Values estimated by a neural network for real and hypothetical materials (not calculations).

compound	symmetry	case	theory	remark	result
Cr$_{2}$Ag$_{6}$AsP$_{3}$O$_{16}$	P3	-	ML-r2SCAN+U shifted to the HSE06 gap	-	photon energy at which the direct absorption coefficient reaches 1 μm⁻¹ 3.30 eV
Ta2Co2AlSb	I-42d	-	ML-r2SCAN meta-GGA	-	ΣI_IR 4165 km/mol
BiTe$_{2}$Br$_{4}$	P$\bar{1}$	-	ML-r2SCAN+SOC	-	linear spin-splitting coefficient for holes 0.0000 eV Å
CaPdSi$_{3}$	Cmmm	-	ML-r2SCAN meta-GGA	-	density 4.20 g/cc
MgAl47Cu16	I4/mmm	-	ML-r2SCAN meta-GGA	-	net spin moment 0.000 μ_B/atom
TiNbMn$_{2}$	P4/mmm	-	ML-r2SCAN meta-GGA	-	elastic stiffness C44 56.5 GPa
La$_{7}$ThIn$_{5}$Bi$_{2}$	I4/mmm	-	ML-r2SCAN meta-GGA	-	hyperbolic bandwidth 0.000 eV
Ca2TiSnSi2O10	P-1	Sb on Sn's site	ML-r2SCAN with HSE06 band edges	further charges may be stable	(0/-1) CTL below the CBM 0.47 eV
POF3	I4/m	-	ML-HSE06 hybrid DFT	-	estimated minimum direct band gap 8.78 eV
RbKFe$_{2}$Si$_{2}$O$_{8}$	P3m1	-	ML-HSE06 hybrid DFT	-	estimated minimum direct band gap with spin-orbit coupling 4.63 eV
Pd$_{8}$In$_{2}$Si	C2/m	-	ML-r2SCAN meta-GGA	-	interband ε$_{2}$ at 0.5 eV 74
Hf$_{6}$InO	R$\bar{3}$	-	ML-r2SCAN meta-GGA	-	lowest of the three principal unscreened plasma energies 2.26 eV